{"compound": "monolayer WSi2N4 on Ni(111)", "method": "ML-r²SCAN+rVV10", "unrelaxed work of separation [J/m²]": 0.5}